| formula | space group | functional | ΔH_f [eV atom⁻¹] |
|---|---|---|---|
| Pt3CeB | P4mm | ML-DFT (r2SCAN) | -0.96 |